Neural-network predictions:

cubic GaSb(110)/tetragonal ZnGa$_2$Te$_4$(100) heterointerface by ML-r2SCAN+rVV10 with HSE06 band edges => barrier height for holes going from GaSb to ZnGa$_2$Te$_4$ 0.8 eV
In(101) deposited on ThO$_2$(111) (fluorite type) by ML-r2SCAN+rVV10 with HSE06 band edges => Schottky barrier Φ$_n$ 2.2 eV
Ge$_{0.49}$Se$_{0.36}$S$_{0.15}$ glass by ML-r2SCAN+rVV10 (remark: a learned potential made the glass) => mass per unit volume 4.4 g/cm^3
orthorhombic K$_2$NiO$_2$ (Immm) by ML-r2SCAN+U => high-frequency dielectric constant 3.4
cubic Mg$_3$In (221) surface (Pm-3n) by ML-DFT (r2SCAN) => vacuum work function 3.7 eV
film of TaB$_2$ on GaP(110) by ML-DFT (r2SCAN) => interface energy per unit area 1.1 J/m²
fcc Ag(110) on a cubic MgSe$_2$(100) substrate by ML-r2SCAN+rVV10 with HSE06 band edges (remark: this method failed a lab check) => Schottky barrier Φ$_n$ 1.4 eV
Be(SCN)2 (C2), (001) surface by ML-r2SCAN+rVV10 => VBM depth below vacuum 6.3 eV
AlCu9RhSe3O20 (P1) by ML-DFT-PBEsol => bulk modulus K 114 GPa
orthorhombic CsMgSbSe$_3$ (110) surface (Cmc2$_1$) by ML-r2SCAN+rVV10 => VBM depth below vacuum 4.4 eV
CuPd(110) deposited on LiAlO$_2$(100) (γ-LiAlO2 type) by ML-r2SCAN+rVV10 with HSE06 band edges => Schottky barrier Φ$_n$ 2.7 eV
monoclinic CsRbSiBi$_2$P (C2/c) by ML-DFT (r2SCAN) => direction-averaged coefficient of linear thermal expansion (CLTE) at 300 K 25 ppm/°C
tetragonal Mg$_6$Hg$_3$I$_4$Cl$_2$O$_6$ (I-4) by ML-DFT (r2SCAN) => electron band mass 0.4 mₑ
Ba(110) deposited on SnO$_2$(110) (rutile type) by ML-r2SCAN+rVV10 (remark: this method failed a lab check) => W$_{sep}$ 2.6 J/m²
Al$_{0.375}$In$_{0.625}$As/In$_{0.3125}$Al$_{0.5}$Ga$_{0.1875}$As heterojunction grown on GaSb(001) by ML-HSE06+SOC (remark: this method failed a lab check) => barrier height for electrons going from In$_{0.625}$Al$_{0.375}$As to In$_{0.3125}$Al$_{0.5}$Ga$_{0.1875}$As 0.2 eV
silicon yttrium oxynitride glass (Y/(Si+Y) = 0.2, N/(N+O) = 0.33) by ML-DFT (r2SCAN) (remark: a learned potential made the glass) => per-atom formation energy -2.4 eV atom⁻¹
triclinic FeSi$_5$O$_{12}$ (P-1) by ML-r2SCAN+U => ΔE$_f$ -2.7 eV atom⁻¹
amorphous Si0.5Zr0.5O1.45N0.36 on 4H-SiC by ML-r2SCAN with hybrid band edges (remark: a learned potential made the glass; this method failed a lab check) => conduction band offset (Si$_{0.5}$Zr$_{0.5}$O$_{1.45}$N$_{0.36}$ relative to 4H-SiC) 0.9 eV
tetragonal Co$_2$B(110) on a monoclinic Al$_2$O$_3$(100) substrate by ML-r2SCAN+rVV10 with HSE06 band edges (remark: this method failed a lab check) => Schottky barrier Φ$_n$ 2.3 eV
Mo(110) on Mg-ended KMgF3(001) (cubic perovskite structure) by ML-r2SCAN+rVV10 (remark: this method failed a lab check) => W$_{sep}$ 0.6 J/m²
cubic Ca(110)/L10 MnPt(001) stack by ML-r2SCAN+rVV10 (remark: this method failed a lab check) => W$_{sep}$ 3.3 J/m²
Ge$_{0.38}$Te$_{0.37}$Se$_{0.25}$ glass by ML-r2SCAN+rVV10 (remark: a learned potential made the glass) => energy of formation ΔE$_f$ 0.0 eV atom⁻¹
KTaO$_3$/SrSnO$_3$ heterojunction grown on NdScO$_3$(001) by an ML model of a dielectric-dependent hybrid+SOC (remark: this method failed a lab check) => barrier height for electrons going from KTaO$_3$ to SrSnO$_3$ 0.2 eV
rhombohedral MgRuO$_3$ (R-3) by ML-PBE0 (remark: without LO-TO splitting) => highest Γ-point phonon frequency 689 cm⁻¹
perovskite YScO$_3$(001)/tetragonal BaHI(001) stack by ML-r2SCAN+rVV10 (remark: this method failed a lab check) => W$_{sep}$ 0.4 J/m²
trigonal thallium(I) selenite (Tl$_2$SeO$_3$) (P-3m1), migration of the O vacancy, ion charge: -2, path: the easiest by ML-r2SCAN on a learned potential's paths => diffusion energy barrier 0.5 eV
Ga$_{0.1}$Si$_{0.08}$Te$_{0.71}$Se$_{0.11}$ glass by ML-r2SCAN+D3 (remark: a learned potential made the glass) => estimated bandgap without tail states 1.0 eV
Cu2MgSn3S8 (R-3m) by ML-GW (G₀W₀@r2SCAN) => estimated E$_{gap}$ 1.1 eV
tetragonal GdNbV$_4$O$_{13}$ (P4/m) by ML-HSE06 with spin-orbit coupling where it matters, over all directions => electron band mass 2.4 mₑ
In$_{0.4375}$Al$_{0.375}$Ga$_{0.1875}$As/Ga$_{0.375}$In$_{0.625}$P heterojunction grown on InP(001) by ML-HSE06+SOC (remark: this method failed a lab check) => barrier height for holes going from In$_{0.4375}$Al$_{0.375}$Ga$_{0.1875}$As to In$_{0.625}$Ga$_{0.375}$P 0.1 eV
La16Ni7Ag8PtC8 (Cmmm) by ML-DFT (r2SCAN) => shear modulus G 26 GPa
a-ZrO$_2$ covered by Pt$_3$Ag, with 4.5 O/nm² at the interface by ML-DFT (r2SCAN) (remark: a learned potential made the glass) => work per unit area to separate the interface without relaxation 2.3 J/m²